Machine-learning estimates, not calculations

crystal & theory & remark & result \\
\hline
Ce (111) on top of MgWO$_{4}$ (010) (wolframite structure) & estimated r2SCAN+rVV10 & this method failed a lab check: a work of adhesion's change between two substrates & work of separation (WoS) 1.7 J/m^2 \\
tetragonal AgGaS$_{2}$ (101)/tetragonal BaHfN$_{2}$ (001) stack & estimated r2SCAN+rVV10 & - & work of interfacial separation 0.7 J/m^2 \\
L12 VIr$_{3}$ (100)/marcasite-type NiSb$_{2}$ (010) stack & estimated r2SCAN+rVV10 & - & work of interfacial separation 3.4 J/m^2 \\
rock-salt InTe (110)/tetragonal Nb$_{5}$Si$_{3}$ (110) stack & estimated r2SCAN+rVV10 & - & work of interfacial separation 2.5 J/m^2 \\
tetragonal NiSi$_{3}$P$_{4}$ (100)/cubic RbCl (100) stack & estimated r2SCAN+rVV10 & - & work of interfacial separation 0.2 J/m^2 \\
wurtz-stannite Cu$_{2}$MgSiS$_{4}$ (110)/orthorhombic ZnSiN$_{2}$ (100) stack & estimated r2SCAN+rVV10 & - & work of interfacial separation 0.8 J/m^2 \\
hexagonal LaZn$_{5}$ (10-10)/trigonal MgO$_{2}$H$_{2}$ (0001) stack & estimated r2SCAN+rVV10 & this method failed a lab check: work of separation & work of interfacial separation 0.8 J/m^2 \\
trigonal Sb$_{2}$Te (0001)/orthorhombic Co$_{2}$Si (101) stack & estimated r2SCAN+rVV10 & - & work of interfacial separation 2 J/m^2 \\